Q: What does ML-r²SCAN give for melt-quenched amorphous (Al$_{2}$O$_{3}$)$_{0.508}$(SiO$_{2}$)$_{0.333}$(B$_{2}$O$_{3}$)$_{0.158}$ (remark: a learned potential made the glass)?
A: The static k value is 6.40.

Task: estimate the ML-r²SCAN result for melt-quenched amorphous (HfO$_{2}$)$_{0.728}$(Al$_{2}$O$_{3}$)$_{0.156}$(TiO$_{2}$)$_{0.116}$ (remark: a learned potential made the glass).
Answer: static k value 17.2